Estimates for ideal, clean interfaces

| Crystal | Method | Remark | Work of interfacial separation [J/m^2] |
|---|---|---|---|
| cubic TmAu(110) grown on orthorhombic osmium diphosphide (101) | ML-estimated r2SCAN+rVV10 | this method failed a lab check: work of separation | 3 |
| Cmc21 MoP2(010) on Imm2 SrSi6N8(010) | ML-estimated r2SCAN+rVV10 | this method failed a lab check: work of separation | 1.2 |
| hexagonal strontium(10$\bar{1}$1) grown on hexagonal palladium silicide (10$\bar{1}$0) | ML-estimated r2SCAN+rVV10 | - | 2.19 |
| monoclinic yttrium disilicate (110) grown on thortveitite-type indium disilicate (110) | ML-estimated r2SCAN+rVV10 | - | 2 |